Ni3IrTe in P21/m by ML-r2SCAN+rVV10 → bulk-to-shear modulus ratio 2.71
Cs3Au3Sb2 in R-3m by ML-r2SCAN+rVV10 → bulk-to-shear modulus ratio 2.69
Hf2ZrTi3Co2Sn2 in Pmmm by ML-DFT (r2SCAN) → bulk-to-shear modulus ratio 2.05
Y8Tl2In in C2/m by ML-DFT (r2SCAN) → bulk-to-shear modulus ratio 2.10
MgHfZn2 in P4/mmm by ML-DFT (r2SCAN) → bulk-to-shear modulus ratio 1.66
Zn16Pd3Pt8 in Fmmm by ML-DFT (r2SCAN) → bulk-to-shear modulus ratio 2.97
BaMgOS in Pca21 by ML-DFT (r2SCAN) → bulk-to-shear modulus ratio 2.01
Nb7FeSn2Rh7W14 in P-1 by ML-DFT (r2SCAN) → bulk-to-shear modulus ratio 2.32
GaSn(AsO3)2 in P-1 by ML-r2SCAN+U → bulk-to-shear modulus ratio 1.57
NbScMg in P-62m by ML-DFT (r2SCAN) → bulk-to-shear modulus ratio 2.34
Te2CoPt in P2/m by ML-DFT (r2SCAN) → bulk-to-shear modulus ratio 1.88
FeAuMg6 in I4132 by ML-DFT (r2SCAN) → bulk-to-shear modulus ratio 2.04